# Machine-learning estimates for known or invented materials

Calculations on trigonal Tl5Cd3Ga2Rh10 (space group P-3m1, No. 164) with ML-r²SCAN, quasi-harmonic to first order yield a r²SCAN orientation-averaged coefficient of linear thermal expansion at 300 K of 13.2 10⁻⁶/K. Calculations on Al2Co6SnAu3 (space group Immm) with ML-DFT (r2SCAN) yield an orientation-averaged linear expansion coefficient α(300 K) of 13.6 10⁻⁶/K. Calculations on rhombohedral MnAu6Zn8 (space group R-3, No. 148) with ML-r²SCAN, quasi-harmonic to first order yield a r²SCAN orientation-averaged coefficient of linear thermal expansion at 300 K of 16.8 10⁻⁶/K. Calculations on monoclinic Mn5Fe4Pd (space group C2/m, No. 12) with ML-r²SCAN, quasi-harmonic to first order yield a r²SCAN orientation-averaged coefficient of linear thermal expansion at 300 K of 13.1 10⁻⁶/K. With ML-r²SCAN, quasi-harmonic to first order, we obtain for hexagonal LiScO2 (space group P63/mmc, No. 194) a r²SCAN orientation-averaged coefficient of linear thermal expansion at 300 K of 16.9 10⁻⁶/K. Calculations on orthorhombic Y2Co5B4 (space group Fmmm, No. 69) with ML-DFT (r2SCAN) yield an orientation-averaged linear expansion coefficient α(300 K) of 7.9 10⁻⁶/K. With ML-DFT (r2SCAN), we obtain for orthorhombic CuMgVO4 (space group Cmcm, No. 63) an orientation-averaged linear expansion coefficient α(300 K) of 12.5 10⁻⁶/K. With ML-DFT (r2SCAN), we obtain for Mg2Ge5N8 (space group Cc) an orientation-averaged linear expansion coefficient α(300 K) of 3.2 10⁻⁶/K. With ML-r²SCAN, quasi-harmonic to first order, we obtain for rhombohedral ZrVO3 (space group R3c, No. 161) a r²SCAN orientation-averaged coefficient of linear thermal expansion at 300 K of 5.8 10⁻⁶/K. With ML-r²SCAN+rVV10, we obtain for hexagonal La3InSiTe7 (space group P63, No. 173) an orientation-averaged linear expansion coefficient α(300 K) of 12.8 10⁻⁶/K. With ML-r²SCAN, quasi-harmonic to first order, we obtain for monoclinic Fe2VSi (space group P21/c, No. 14) a r²SCAN orientation-averaged coefficient of linear thermal expansion at 300 K of 9.0 10⁻⁶/K. Calculations on monoclinic NbAl11Zn2Ga4Rh4 (space group C2/m, No. 12) with ML-r²SCAN, quasi-harmonic to first order yield a r²SCAN orientation-averaged coefficient of linear thermal expansion at 300 K of 10.8 10⁻⁶/K.